Estimated by a model fitted to DFT

Task: estimate the ML-estimated r2SCAN+rVV10 result for Pnnm CuSe2(010) on Pnma BaCu2S2(001) (remark: this method failed a lab check: work of separation).
Answer: work of separation 0.78 J/m2

Task: estimate the ML-estimated r2SCAN+rVV10 result for an orthorhombic PdSi(011)/monoclinic YTaO4(001) junction (remark: this method failed a lab check: work of separation).
Answer: work of separation 1.22 J/m2

Q: What does ML-estimated r2SCAN+rVV10 give for the NiAl(110)/C54-structured TiSi2(010) interface (remark: this method has passed no lab check, and failed one on pairs that react)?
A: The work of separation is 2.83 J/m2.

Q: What does ML-estimated r2SCAN+rVV10 give for a tetragonal MoO2(101)/hexagonal WC(10-11) junction?
A: The work of separation is 3.79 J/m2.

Task: estimate the ML-estimated r2SCAN+rVV10 result for a TiSi2-type RuAl2(111)/monoclinic ZnV2O6(001) junction.
Answer: work of separation 1.97 J/m2

Q: What does ML-estimated r2SCAN+rVV10 give for a monoclinic Hf2Te(100)/TiO2(101) (I41/amd) junction (remark: this method failed a lab check: work of separation)?
A: The work of separation is 1.77 J/m2.

Task: estimate the ML-estimated r2SCAN+rVV10 result for a hexagonal TiSe(10-10)/orthorhombic PtO2(010) junction (remark: this method failed a lab check: work of separation).
Answer: work of separation 3.34 J/m2

Task: estimate the ML-estimated r2SCAN+rVV10 result for a L12 NbRh3(110)/cubic HoTl(110) junction.
Answer: work of separation 4.18 J/m2

Task: estimate the ML-estimated r2SCAN+rVV10 result for a fcc Pd(100)/trigonal Ni2In3(10-10) junction.
Answer: work of separation 3.45 J/m2

Task: estimate the ML-estimated r2SCAN+rVV10 result for Cmce Ba5Sb4(201) on P-4m2 InGaSb2(100) [zincblende (110)].
Answer: work of separation 0.98 J/m2

Task: estimate the ML-estimated r2SCAN+rVV10 result for F-43m AlSb(111)B on P-421m BaSe3(100).
Answer: work of separation 1.12 J/m2

Task: estimate the ML-estimated r2SCAN+rVV10 result for a bcc Mo(100)/monoclinic Y2Si2O7(110) junction (remark: this method failed a lab check: work of separation).
Answer: work of separation 1.69 J/m2

Task: estimate the ML-estimated r2SCAN+rVV10 result for a 4H-CdBr2(0001) [4H polytype]/rhombohedral MgPSe3(0001) junction.
Answer: work of separation 0.18 J/m2

Task: estimate the ML-estimated r2SCAN+rVV10 result for a cubic BP(111)B/hexagonal MoS2(0001) junction.
Answer: work of separation 0.47 J/m2

Task: estimate the ML-estimated r2SCAN+rVV10 result for Pm-3m Sc3InN(100) on R-3 ScCl3(0001) (remark: this method failed a lab check: work of separation).
Answer: work of separation 0.55 J/m2

Q: What does ML-estimated r2SCAN+rVV10 give for P4/mmm TiAl(110) on P6/mmm AlB2(0001)?
A: The work of separation is 3.93 J/m2.

Task: estimate the ML-estimated r2SCAN+rVV10 result for a tetragonal ZrSiS(001)/λ-NdBO3(101) junction (remark: this method failed a lab check: work of separation).
Answer: work of separation 0.53 J/m2

Task: estimate the ML-estimated r2SCAN+rVV10 result for P6322 Ni3N(10-11) on R-3m RbYS2(10-14) (remark: this method failed a lab check: work of separation).
Answer: work of separation 1.34 J/m2

Task: estimate the ML-estimated r2SCAN+rVV10 result for a fluorite-type PtIn2(110)/tetragonal TmOI(001) junction (remark: this method failed a lab check: work of separation).
Answer: work of separation 0.51 J/m2

Q: What does ML-estimated r2SCAN+rVV10 give for a cubic Ge(111)/hexagonal CaAgAs(0001) junction?
A: The work of separation is 1.12 J/m2.

Q: What does ML-estimated r2SCAN+rVV10 give for I41md NbP(103) on P63mc ZnS(0001)A (remark: this method failed a lab check: work of separation)?
A: The work of separation is 0.98 J/m2.

Q: What does ML-estimated r2SCAN+rVV10 give for a rhombohedral NaTmS2(0001)/monoclinic YNbO4(010) junction?
A: The work of separation is 0.42 J/m2.

Task: estimate the ML-estimated r2SCAN+rVV10 result for Cmcm ScGe(111) on Pm-3m TmTl(111).
Answer: work of separation 1.86 J/m2

Q: What does ML-estimated r2SCAN+rVV10 give for a hexagonal Ta2AlC(0001)/cubic Rb2Te(111) junction (remark: this method failed a lab check: work of separation)?
A: The work of separation is 0.99 J/m2.